Properties predicted by machine learning for real and hypothetical materials (not first-principles results).

[ML-r2SCAN+rVV10] amorphous Si0.87Al0.07Zr0.06Ox (remark: a learned potential made the glass): formation energy = -3.01 eV/atom
[ML-r2SCAN+rVV10] amorphous Ge0.38Se0.29Te0.25Si0.08 (remark: a learned potential made the glass): formation energy = -0.08 eV/atom